formula  space group  method  remark  predicted Eg [eV]
Zn8Hg16TeSe16S7  Pm  ML-HSEsol  -  0.60
TlAl3Mg8F16  P63/mmc  ML-HSE  -  2.02
Sc2AuBiO6  Ibca  ML-HSE  -  2.44
CsKTlSn2Cl7  P-1  ML-HSE  -  3.47
RhNbGe  F-43m  ML-HSE  -  1.13
ThCdLi2Te4  I-42m  ML-HSE06+D3  -  1.85
Cs9Rb6V5Se5S15  P1  ML-HSE  -  1.85
K2MnCO7P  P1  ML-HSE  -  2.87
Al2CsSbS5  R3  ML-DD-r²SCANH with spin-orbit coupling  -  4.32
EuBi11O29Se6F  P1  ML-HSE  -  1.56
Co7Y3Si2  R-3m  ML-HSE  -  0.00
GeAs2O4  P21/c  an ML model of an optimally tuned hybrid with spin-orbit coupling  -  5.09
calcium carbonate  Pmmn  ML-HSE  -  6.61
Si7Ge3  P213  ML-HSE06+D3  -  1.16
CuPrTe2  Pm  ML-HSE  4f levels left out  0.76
Ru2NiBa3O9  P-3m1  ML-HSE  -  2.47
Be2GeON2  P63mc  ML-HSE  -  5.28
Y6Zr2Al6CdSe17  Cmce  ML-HSE  -  0.47
ZnCrTePO9  R3  ML-PBE0  -  4.09
C9H17NO6  P21  ML-HSE  -  6.51
C6H4HgN4As2  C2/c  ML-HSE  -  3.14
CsCuLi2F8  P-1  ML-HSE  -  2.63
Ca7CIr2O12  P1  ML-HSE  -  1.79
Y2GdSi2Te9As  R-3  ML-HSE06+D3  -  1.47